Calculated results with some random noise added

Within approximate HSE06, a nearest-neighbor pair of a H interstitial and a Li atom occupying a Ga site in β-Ga2O3 is found to have a binding energy (positive if they attract) (between neutral defects) of 3.42 eV.

Within approximate HSE06, C on O's site next to interstitial H in Hf0.5Zr0.5O2 in hafnia's polar orthorhombic form, with Hf and Zr in alternate (001) planes is found to have a binding energy (positive if they attract) (C_O(-2) + H_i(+1) → C_O–H_i(-1)) of 1.43 eV.